Surrogate-model predictions

ML-r²SCAN+rVV10 predicts that Fm-3m Ag(100) on Pnma SrRuO3(100) has a work of separation per unit area of 1.3 J m⁻².
ML-r²SCAN+rVV10 predicts that tetragonal TaMoN (001) deposited on rhombohedral RbLaSe2 (10-14) (remark: this method failed a lab check: work of separation) has a work of separation per unit area of 0.9 J m⁻².
ML-r²SCAN+rVV10 predicts that cubic ZnFe2O4 (111) deposited on hexagonal perovskite Ba5Ta4O15 (0001) has a work of separation per unit area of 0.4 J m⁻².
ML-r²SCAN+rVV10 predicts that tetragonal Ti5Se4 (110) deposited on tetragonal GeO2 (110) (remark: this method failed a lab check: work of separation) has a work of separation per unit area of 1.1 J m⁻².
ML-r²SCAN+rVV10 gives Ga2O3 (0001) (corundum structure) with an Ir (111) overlayer (remark: this method failed a lab check: a work of adhesion's change between two substrates) an interface separation energy of 1.2 J m⁻².
ML-r²SCAN+rVV10 predicts that C (110) (diamond structure) with a Ba (110) overlayer (remark: this method failed its lab check) has an interface separation energy of 2.5 J m⁻².
ML-r²SCAN+rVV10 gives Pm-3m ScRh3(111) on C2/c SnNb2O6(100) (remark: this method failed a lab check: work of separation) a work of separation per unit area of 1.7 J m⁻².
ML-r²SCAN+rVV10 gives cubic ScPd3 (110) deposited on cubic FeRh (100) a work of separation per unit area of 3.7 J m⁻².
ML-r²SCAN+rVV10 gives TiSi2 (111) [Fddd] deposited on orthorhombic AgCu2PS4 (010) (remark: this method failed a lab check: work of separation) a work of separation per unit area of 1.1 J m⁻².
ML-r²SCAN+rVV10 gives D022 NbGa3 (112) deposited on tetragonal CuAu (001) a work of separation per unit area of 3.1 J m⁻².
ML-r²SCAN+rVV10 predicts that orthorhombic ScSi (001) deposited on cubic SrO (100) (remark: this method failed a lab check: work of separation) has a work of separation per unit area of 1.1 J m⁻².
ML-r²SCAN+rVV10 predicts that rhombohedral Bi (01-12) deposited on orthorhombic Na3AgO2 (011) (remark: this method failed a lab check: work of separation) has a work of separation per unit area of 0.7 J m⁻².
ML-r²SCAN+rVV10 gives orthorhombic LaInO3 (001) deposited on cubic BeS (110) a work of separation per unit area of 2.1 J m⁻².
ML-r²SCAN+rVV10 predicts that orthorhombic BaPd (010) deposited on bcc V (110) has a work of separation per unit area of 2 J m⁻².
ML-r²SCAN+rVV10 gives cubic LaRu2 (100) deposited on cubic TaN (100) a work of separation per unit area of 2.6 J m⁻².
ML-r²SCAN+rVV10 gives Ti-terminated Ti2AlN (0001) (211 MAX type) with a Co (0001) overlayer (remark: this method has passed no lab check, and failed one on pairs that react) an interface separation energy of 5.3 J m⁻².
ML-r²SCAN+rVV10 predicts that rhombohedral RbSmS2 (0001) deposited on tetragonal PbF4 (001) has a work of separation per unit area of 0.9 J m⁻².
ML-r²SCAN+rVV10 gives LiCl (110) (rock salt type) with a Cd (0001) overlayer (remark: this method failed a lab check: a work of adhesion's change between two substrates) an interface separation energy of 0.3 J m⁻².
ML-r²SCAN+rVV10 gives Fm-3m LaS(100) on Cmcm ScGe(001) a work of separation per unit area of 1.1 J m⁻².
ML-r²SCAN+rVV10 gives tetragonal CdZnTe2 (100) [zincblende (110)] deposited on MoSi2-type OsAl2 (001) a work of separation per unit area of 0.9 J m⁻².
ML-r²SCAN+rVV10 gives bcc V (100) deposited on pyrite-type PdAs2 (110) a work of separation per unit area of 3.6 J m⁻².
ML-r²SCAN+rVV10 gives bcc K (100) deposited on orthorhombic Pd3B (001) a work of separation per unit area of 1.4 J m⁻².
ML-r²SCAN+rVV10 predicts that orthorhombic NiSi (001) deposited on orthorhombic BaBr2 (101) (remark: this method failed a lab check: work of separation) has a work of separation per unit area of 0.5 J m⁻².
ML-r²SCAN+rVV10 gives hexagonal AlN (0001)A deposited on hexagonal ZnO (0001)B a work of separation per unit area of 4.6 J m⁻².
ML-r²SCAN+rVV10 predicts that brownmillerite-type Ca2Al2O5 (010) deposited on cubic HfO2 (110) has a work of separation per unit area of 2.2 J m⁻².
ML-r²SCAN+rVV10 predicts that tetragonal NbTe4 (100) deposited on rhombohedral SrZrN2 (10-14) (remark: this method failed a lab check: work of separation) has a work of separation per unit area of 0.8 J m⁻².
ML-r²SCAN+rVV10 gives tetragonal Y2BiO2 (001) deposited on fluorite-type PtIn2 (111) a work of separation per unit area of 2.2 J m⁻².
ML-r²SCAN+rVV10 gives orthorhombic OsP2 (101) deposited on tetragonal Ba2CaWO6 (110) a work of separation per unit area of 1.6 J m⁻².
ML-r²SCAN+rVV10 gives Pm-3m ScAl3(111) on P-31c Ti6O(0001) a work of separation per unit area of 3.8 J m⁻².
ML-r²SCAN+rVV10 predicts that P6/mmm CoSn(20-21) on Pm-3m LaZn(110) has a work of separation per unit area of 2.4 J m⁻².
ML-r²SCAN+rVV10 predicts that orthorhombic VB (010) deposited on cubic La (100) has a work of separation per unit area of 2.9 J m⁻².
ML-r²SCAN+rVV10 predicts that I4/mmm Ba2ZrO4(001) on Pm-3m TlCl(110) has a work of separation per unit area of 0.5 J m⁻².